Rough figures, taken from calculations and perturbed at random

approximate HSE06 hybrid DFT gives the complex formed by substitutional Be on the Ga site and substitutional Sc on the Ga site (Be_Ga–Sc_Ga) in α-GaN a binding energy (positive if they attract) (Be_Ga(0) + Sc_Ga(0) → Be_Ga–Sc_Ga(0)) of 0.12 eV.
approximate HSE06 hybrid DFT predicts that In on Hf's site next to S on O's site in monoclinic HfO2 (P21/c) (remark: In_Hf–S_O(+7) may not be converged; the host may rearrange around In_Hf(+1); the host may rearrange around S_O(+6); S_O(+6) may not be converged; a level of In_Hf–S_O may be missing) has a binding energy (positive if they attract) (In_Hf(+1) + S_O(+6) → In_Hf–S_O(+7)) of 2.49 eV.